Neural-network predictions for materials that may not exist

Ag3NbSe4 (P-43m) by ML-HSE06 hybrid DFT => optical reflectivity at photon energies below Eg 0.15
CaHf4ZnCd2O12 (Pm) by ML-HSE06 hybrid DFT => optical reflectivity at photon energies below Eg 0.12
MgAlPS (R3m) by ML-r2SCAN meta-GGA => optical reflectivity at photon energies below Eg 0.16
PuMo2O8 (C2/c) by ML-r2SCAN meta-GGA => optical reflectivity at photon energies below Eg 0.14
Ti3HfO8 (P1) by ML-HSE06 hybrid DFT => optical reflectivity at photon energies below Eg 0.16
BaSrAgBi (F-43m) by ML-r2SCAN and r2SCAN+rVV10 => optical reflectivity at photon energies below Eg 0.47
KNaP6 (P1) by ML-r2SCAN meta-GGA => optical reflectivity at photon energies below Eg 0.17
SrGeV2O8 (P-1) by ML-HSE06 hybrid DFT => optical reflectivity at photon energies below Eg 0.09
K2Pt(IO3)6 (R-3) by ML-HSE06 hybrid DFT => optical reflectivity at photon energies below Eg 0.11
BiInSi2Te6 (R3) by ML-r2SCAN and r2SCAN+rVV10 => optical reflectivity at photon energies below Eg 0.31
Ca2CuF6 (Cmce) by ML-HSE06 hybrid DFT => optical reflectivity at photon energies below Eg 0.037
Ba2SeO5 (I4mm) by ML-r2SCAN meta-GGA => optical reflectivity at photon energies below Eg 0.08
SrMnSiO5 (C2/c) by ML-HSE06 hybrid DFT => optical reflectivity at photon energies below Eg 0.13
BaLi3Y3Zr4N6O6 (P3m1) by ML-r2SCAN meta-GGA => optical reflectivity at photon energies below Eg 0.18
BaMn2(PO4)2 (P2_1/c) by ML-r2SCAN+U and HSE06 => optical reflectivity at photon energies below Eg 0.061
AgV(CO4)2 (R-3) by ML-HSE06 hybrid DFT => optical reflectivity at photon energies below Eg 0.16
TaC2Se4O12 (P-3c1) by ML-r2SCAN+U and HSE06 => optical reflectivity at photon energies below Eg 0.11
K2Li4O3 (I4/mmm) by ML-HSE06 hybrid DFT => optical reflectivity at photon energies below Eg 0.060
Mg2CdZnS4 (I-42m) by ML-r2SCAN meta-GGA => optical reflectivity at photon energies below Eg 0.13
Ag2Cr3NbS8 (P2/m) by ML-r2SCAN and HSE06 => optical reflectivity at photon energies below Eg 0.27
Cs3Rb7Mg3Hg2Pb5 (Pna2_1) by ML-HSE06 hybrid DFT => optical reflectivity at photon energies below Eg 0.25
MgBe7Cd10S18 (Pbam) by ML-HSE06 hybrid DFT => optical reflectivity at photon energies below Eg 0.15
SrBiF5 (Pbcm) by ML-r2SCAN meta-GGA => optical reflectivity at photon energies below Eg 0.056
YAgSeS (P3m1) by ML-r2SCAN meta-GGA => optical reflectivity at photon energies below Eg 0.19